Estimated by a model fitted to DFT

Crystal & Functional & Remark & Interfacial work of separation [J/m²] \\
\hline
V(110) on Co-ended CoSi(111) (FeSi structure) & ML-estimated r²SCAN+rVV10 & this method has passed no lab check, and failed one on pairs that react & 4.68 \\
film of W(111) (Pm$\bar{3}$n) on CaZn$_2$As$_2$(0001) (P$\bar{3}$m1) & ML-estimated r²SCAN+rVV10 & this method failed a lab check: work of separation & 3.21 \\